ML estimates for known or invented materials (not first-principles results).

When CuSe4S2Br2 (P-1) is calculated with ML-r²SCAN+rVV10, the predicted band gap is 0.42 eV.
When PSc2Pd2 (P4/mbm) is calculated with ML-r2SCAN, the predicted band gap is 0.00 eV.